# Estimates from a network trained on simulations

When TbEr3S6 [P21/m] (at 300 K) is calculated with ML-r2SCAN, the four phonon percent of heat carrying phonons scattering is 4.4. When alpha-Mn<sub>2</sub>GeO<sub>4</sub> (300 K) is calculated with ML-r2SCAN, the four phonon percent of heat carrying phonons scattering is 7. When copper tin iridium selenide (CuSnIrSe<sub>4</sub>) [Imma] (300 K) is calculated with ML-r2SCAN, the four phonon percent of heat carrying phonons scattering is 8. When KSrPS<sub>4</sub> [Cmmm] (300 K) is calculated with ML-r2SCAN+rVV10, the four phonon percent of heat carrying phonons scattering is 24. We ran ML-r2SCAN on niobium thallium nickel sulfide (Nb<sub>2</sub>Tl<sub>6</sub>Ni<sub>3</sub>S<sub>17</sub>) [P1] (300 K) and found that its four phonon percent of heat carrying phonons scattering is 20. We ran ML-r2SCAN+U on vanadium oxide (V<sub>14</sub>O<sub>15</sub>) [P-1] (300 K) and found that its four phonon percent of heat carrying phonons scattering is 2.8. When Zn4TeO7 [F-43m] (at 300 K) is calculated with ML-r2SCAN, the four phonon percent of heat carrying phonons scattering is 13. When gallium bismuth oxide (Ga<sub>3</sub>BiO<sub>7</sub>) [P-1] (300 K) is calculated with ML-r2SCAN, the four phonon percent of heat carrying phonons scattering is 8. When ordered NaSmSe<sub>0.5</sub>S<sub>1.5</sub> [R-3m] (300 K) is calculated with ML-r2SCAN+rVV10, the four phonon percent of heat carrying phonons scattering is 10. When BGa<sub>3</sub>N<sub>4</sub> [P3m1] (300 K) is calculated with ML-r2SCAN, the four phonon percent of heat carrying phonons scattering is 3.4. We ran ML-r2SCAN on barium cerium oxide (BaCeO<sub>3</sub>) [R-3] (300 K) and found that its four phonon percent of heat carrying phonons scattering is 7. We ran ML-r2SCAN+rVV10 on Rb<sub>2</sub>NiCl<sub>2</sub>F<sub>2</sub> [I4/mmm] (300 K) and found that its four phonon percent of heat carrying phonons scattering is 11. When radium uranium oxide (RaUO<sub>4</sub>) [Pbcm] (300 K) is calculated with ML-r2SCAN, the four phonon percent of heat carrying phonons scattering is 11. We ran ML-r2SCAN on Si<sub>4</sub>O<sub>5</sub>N<sub>2</sub> [I4cm] (300 K) and found that its four phonon percent of heat carrying phonons scattering is 11. We ran ML-r2SCAN+rVV10 on ZrSnBi4Se6S4 [Cmc21] (at 300 K) and found that its four phonon percent of heat carrying phonons scattering is 13. When lead barium bromide (Pb<sub>3</sub>BaBr<sub>8</sub>) [R-3m] (300 K) is calculated with ML-r2SCAN+rVV10, the four phonon percent of heat carrying phonons scattering is 17. We ran ML-r2SCAN+rVV10 on SbOF<sub>3</sub> [Pc] (300 K) and found that its four phonon percent of heat carrying phonons scattering is 17. When AcPN<sub>2</sub> [C2/c] (300 K) is calculated with ML-r2SCAN, the four phonon percent of heat carrying phonons scattering is 13. When lanthanum magnesium manganese oxide (La<sub>2</sub>MgMnO<sub>6</sub>) [P1] (300 K) is calculated with ML-r2SCAN+U, the four phonon percent of heat carrying phonons scattering is 10. When yttrium aluminum gallium arsenide (YAl<sub>7</sub>Ga<sub>2</sub>As<sub>10</sub>) [P4/mmm] (300 K) is calculated with ML-r2SCAN+rVV10, the four phonon percent of heat carrying phonons scattering is 13. We ran ML-r2SCAN+U on nickel palladium oxide (NiPdO<sub>3</sub>) [R-3] (300 K) and found that its four phonon percent of heat carrying phonons scattering is 3.2. When Cu<sub>2</sub>ZnSnSe<sub>2</sub>S<sub>2</sub> [C2] (300 K) is calculated with ML-r2SCAN, the four phonon percent of heat carrying phonons scattering is 16. When copper gallium chromium oxide (CuGaCrO<sub>4</sub>) [Imma] (300 K) is calculated with ML-r2SCAN+U, the four phonon percent of heat carrying phonons scattering is 9. When YTlO4 [I41/amd] (at 300 K) is calculated with ML-r2SCAN+U, the four phonon percent of heat carrying phonons scattering is 11. We ran ML-r2SCAN+rVV10 on bismuth copper sulfide (Bi<sub>5</sub>CuS<sub>8</sub>) [F-43m] (300 K) and found that its four phonon percent of heat carrying phonons scattering is 14. We ran ML-r2SCAN+rVV10 on Ba2SrAl2As4 [C2/m] (at 300 K) and found that its four phonon percent of heat carrying phonons scattering is 7. When NaF4 [Fdd2] (at 300 K) is calculated with ML-r2SCAN, the four phonon percent of heat carrying phonons scattering is 20. When TlCu2NbS4 [Ama2] (at 300 K) is calculated with ML-r2SCAN, the four phonon percent of heat carrying phonons scattering is 27. We ran ML-r2SCAN+U on strontium iron fluoride (SrFe<sub>2</sub>F<sub>6</sub>) [P-31m] (300 K) and found that its four phonon percent of heat carrying phonons scattering is 11. When MgIn2Te3Se [P1] (at 300 K) is calculated with ML-r2SCAN+rVV10, the four phonon percent of heat carrying phonons scattering is 11. When yttrium molybdenum nitride (Y<sub>3</sub>MoN<sub>5</sub>) [P2<sub>1</sub>/c] (300 K) is calculated with ML-r2SCAN, the four phonon percent of heat carrying phonons scattering is 4.6. When HfGeCl6 [R3] (at 300 K) is calculated with ML-r2SCAN, the four phonon percent of heat carrying phonons scattering is 20.